# Properties predicted by machine learning for materials that may not exist (not calculations)

Ca3GeS (Cmcm, no. 63)
functional: ML-r2SCAN+rVV10
predicted band gap: 0.00 eV

LiInTe2 (lithium indium telluride) (P-3m1, no. 164), interchange of one Li atom and one In atom, charge: 0
functional: ML-r2SCAN
energy to exchange two nearby atoms: 0.64 eV

crystalline MoZrC2/amorphous Al2O3 gate stack
functional: ML-r2SCAN
remark: a learned potential made the glass; this method failed a lab check
effective work function: 3.96 eV

Pb7Bi4Te13 (010) (P-1, no. 2)
functional: ML-r2SCAN+rVV10
ionization energy: 4.95 eV

Sr6MgHf(BO3)6 (R-3), Hf vacancy
functional: ML-HSE06
remark: further charges may be stable
transition level above valence band (0/-1): 1.48 eV

amorphous Nb77P15Ge8 oxide
functional: ML-r2SCAN with HSE06's shift
remark: a learned potential made the glass; this method failed a lab check
predicted Tauc gap: 4.22 eV

Mg2MnGaBiIr3O14 (101) (P42/nnm, no. 134)
functional: ML-r2SCAN
surface energy: 1.39 J/m²

Ba0.5Sr0.5HfO3/LaLuO3 heterojunction on La0.5Bi0.5Al0.5Sc0.5O3(001)
functional: an ML model of a dielectric-dependent hybrid + SOC
remark: this method failed a lab check
hole barrier from the first layer into the second: -0.89 eV

Pt3SnBi2 (0001) (P63/mmc, no. 194)
functional: ML-r2SCAN
work function: 4.06 eV

ordered Be2CdSe0.5S2.5 (P3m1, no. 156)
functional: ML-HSE06
predicted band gap: 2.86 eV

Zr0.69Cu0.16B0.15 amorphous alloy
functional: ML-r2SCAN
remark: a learned potential made the glass
formation energy: -0.09 eV/atom

Ti5Nb2Pt (I4/mmm, no. 139)
functional: ML-r2SCAN
predicted band gap: 0.00 eV

Hf3Al4C6 (R-3m, no. 166)
functional: ML-r2SCAN
mean linear thermal expansion at 300 K: 6.0 ppm/K

Rb3Sc4ReO11 (P-3c1, no. 165)
functional: ML-r2SCANh
electronic permittivity: 3.77

Ba2TiS4 (Pnma, no. 62), La replacing Ba
functional: ML-HSE06
remark: further charges may be stable
transition level above valence band (+1/0): 2.53 eV

Ta3Sc/amorphous ZrO2 gate stack, with 4.5 O/nm² at the interface
functional: ML-r2SCAN
remark: a learned potential made the glass; this method failed a lab check
effective work function: 3.66 eV